These calculated values have been blurred a little, so none is exact.

For a solid solution of aluminum in copper at a temperature of 850 K, approximate r²SCAN gives the E_seg at the most stable site as about 0.0 eV.
Going by approximate r²SCAN, the E_seg at the most stable site for a solid solution of hafnium in ruthenium at a temperature of 550 K should be -0.77 eV.
Density functional theory with approximate r²SCAN puts the E_seg at the most stable site for a solid solution of strontium in tungsten at a temperature of 850 K at -3.37 eV.
The approximate r²SCAN prediction for the E_seg at the most stable site of B in Ti at 800 K is about -0.75 eV.
Modelling a solid solution of thallium in ruthenium at a temperature of 450 K with approximate r²SCAN, one finds that the E_seg at the most stable site is -1.21 eV.
At the approximate r²SCAN level, the E_seg at the most stable site for a solid solution of mercury in gold at a temperature of 650 K is about -0.32 eV.
The entry for a solid solution of silicon in aluminum at a temperature of 650 K records the approximate r²SCAN E_seg at the most stable site as about -0.45 eV.
With the approximate r²SCAN functional, the E_seg at the most stable site for Mn in Pt at 700 K works out to -0.48 eV.
Applied to a solid solution of bromine in platinum at a temperature of 500 K, approximate r²SCAN gives the E_seg at the most stable site as -1.26 eV.
